Machine-learning estimates, not calculations

crystal & theory & remark & work of separation [J m-2] \\
\hline
hexagonal TaB2(10-12)/orthorhombic Cs2P3(111) & surrogate r2SCAN+rVV10 & this method failed a lab check: work of separation & 1.55 \\
tetragonal NbIr(101)/tetragonal Cu2ZnGeSe4(001) & surrogate r2SCAN+rVV10 & this method failed a lab check: work of separation & 1.99 \\
cubic TlBr(110)/rhombohedral KErTe2(10-14) & surrogate r2SCAN+rVV10 & - & 0.41 \\
rock salt-structured KBr(110)–Cu(001) interface & surrogate r2SCAN+rVV10 & this method failed a lab check: a work of adhesion's change between two substrates & 0.49 \\
cubic Co(110)/tetragonal MnPt(110) & surrogate r2SCAN+rVV10 & - & 4 \\
P63/mmc Tb(0001) on P63/mmc Ti2InN(10-10) & surrogate r2SCAN+rVV10 & - & 2.6 \\
orthorhombic Cu2GeTe3(010)/tetragonal Ni2B(211) & surrogate r2SCAN+rVV10 & - & 1.77 \\
orthorhombic VB(010)/cubic ErMg(100) & surrogate r2SCAN+rVV10 & - & 3.46 \\
orthorhombic FeAl6(001)/cubic Cs2SnCl6(111) & surrogate r2SCAN+rVV10 & this method failed a lab check: work of separation & 1.06 \\
hexagonal NbAu2(10-10)/rhombohedral PdCoO2(0001) & surrogate r2SCAN+rVV10 & - & 5.5 \\
cubic Pb(111)/tetragonal WSi2(101) & surrogate r2SCAN+rVV10 & - & 1.58 \\
tetragonal HfO2(100)/cubic Ar(100) & surrogate r2SCAN+rVV10 & - & 0.18 \\
hexagonal TaGe2(10-11)/cubic RbI(100) & surrogate r2SCAN+rVV10 & this method failed a lab check: work of separation & 0.34 \\
cubic YSb(100)/orthorhombic CrB4(100) & surrogate r2SCAN+rVV10 & - & 2.59 \\
P42/mnm ZnF2(100) on P2/c ZnWO4(010) & surrogate r2SCAN+rVV10 & - & 0.7 \\
cubic Ag2O(100)/monoclinic YTaO4(11-1) & surrogate r2SCAN+rVV10 & - & 1.22 \\